{"formula": "monoclinic Ge1 Se1 Te1", "sg": "C2/c", "xc": "ML-r²SCAN+rVV10", "CBM effective mass [m_0]": 0.50}
{"formula": "monoclinic Ag1 O7 P2 Yb1", "sg": "P2₁/c", "xc": "ML-r2SCAN", "CBM effective mass [m_0]": 45}
{"formula": "trigonal Co6 Mg1 O15 V2", "sg": "P3₁21", "xc": "ML-r²SCAN+U", "CBM effective mass [m_0]": 4.7}
{"formula": "cubic F1 Gd3 O12 S4", "sg": "I-43m", "xc": "ML-r2SCAN", "CBM effective mass [m_0]": 25.8}
{"formula": "Mo3H30C2Br18N12", "sg": "Fm-3m", "xc": "ML-r²SCAN+rVV10", "CBM effective mass [m_0]": 6.0}
{"formula": "Ba3BN3", "sg": "Pnnm", "xc": "ML-r²SCAN+rVV10, without spin-orbit coupling, over all directions", "CBM effective mass [m_0]": 0.58}
{"formula": "CrO3", "sg": "P21/c", "xc": "ML-r²SCAN+rVV10", "CBM effective mass [m_0]": 4.6}
{"formula": "trigonal Br8 Mn2 Na1 Rb3", "sg": "P-3m1", "xc": "ML-r²SCAN+U+rVV10", "CBM effective mass [m_0]": 0.43}